Estimated by a model fitted to DFT

formula  space group  case  functional  result
B1 MgO  -  defect pair of substitutional Na on the Mg site and substitutional Zr on the Mg site (Na_{Mg}–Zr_{Mg})  estimated HSE06  complex binding energy for Na_{Mg}⁻ + Zr_{Mg}⁺ -> (Na_{Mg}–Zr_{Mg})⁰ (positive means attraction) 0.5 eV
A-La2O3  -  defect pair of substitutional Mg on the La site and a F interstitial defect (Mg_{La}–F_{i})  ML-predicted HSE06  complex binding energy for neutral defects (positive means attraction) 1 eV
monoclinic Ga2O3  -  defect pair of substitutional B on the Ga site and substitutional Ti on the Ga site (B_{Ga}–Ti_{Ga})  ML-estimated HSE06  complex binding energy for neutral defects (positive means attraction) 0.14 eV
diamond cubic Si  -  defect pair of a substitutional Ge atom and a vanadium interstitial defect  ML-HSE06  complex binding energy for neutral defects (positive means attraction) 0.03 eV
theta-Al2O3  C2/m  defect pair of substitutional Mg on the Al site and substitutional S on the O site (Mg_{Al}–S_{O})  ML-HSE06  complex binding energy for Mg_{Al}⁻ + S_{O}⁰ -> (Mg_{Al}–S_{O})⁻ (positive means attraction) 0.09 eV
α-quartz SiO2  -  defect pair of substitutional N on the O site and substitutional Se on the O site (N_{O}–Se_{O})  ML-HSE06  complex binding energy for N_{O}⁰ + Se_{O}⁺ -> (N_{O}–Se_{O})⁺ (positive means attraction) 1.76 eV
4H-SiC  -  defect pair of substitutional Li on the C site and substitutional S on the Si site (Li_{C}–S_{Si})  surrogate HSE06  complex binding energy for Li_{C}⁰ + S_{Si}²⁺ -> (Li_{C}–S_{Si})²⁺ (positive means attraction) 2.16 eV
monoclinic ZrO2  P21/c  Cu on Zr's site next to interstitial Cr  ML-estimated HSE06  complex binding energy for Fermi level at the host's own trapped hole's level (positive means attraction) 0.76 eV
wurtzite GaN  -  defect pair of a Be interstitial defect and a Li interstitial defect (Be_{i}–Li_{i})  ML-HSE06  complex binding energy for EF at the VBM (positive means attraction) -0.76 eV
Si2N2O  Cmc21  defect pair of a F interstitial defect and an O interstitial (F_{i}–O_{i})  surrogate HSE06  complex binding energy for neutral defects (positive means attraction) 1.58 eV
HfZrO4  Pc  Cu on Hf's site next to Y on Hf's site, an ordered alloy  ML-HSE06  complex binding energy for Cu_{Hf}²⁻ + Y_{Hf}⁻ -> (Cu_{Hf}–Y_{Hf})³⁻ (positive means attraction) -0.1 eV
InGaZnO4  P2/m  Ca on Ga's site next to W on Ga's site, an ordered alloy  ML-HSE06  complex binding energy for EF at the CBM (positive means attraction) 0.43 eV